At the ML-r2SCAN shifted to the HSE06 gap level, CaY4Hf2TiO13 (space group Cc) shows an index of refraction at 589 nm of 2.02.
At the ML-r2SCAN+rVV10 shifted to the HSE06 gap level, Cs3KAu6Se5 (space group Cmcm) shows an index of refraction at 589 nm of 2.52.
According to ML-r2SCAN shifted to the HSE06 gap, HfZr2Ni4Sb4 (space group P1) has an index of refraction at 589 nm of 4.91.
According to ML-r2SCAN+rVV10 shifted to the HSE06 gap, Ti3H12N12S3 (space group P-1) has an index of refraction at 589 nm of 2.44.